| Compound | Space group | Theory | Reflectance at 650 nm [%] |
|---|---|---|---|
| VO5 | Cmmm | ML-r²SCAN+rVV10 | 22.4 |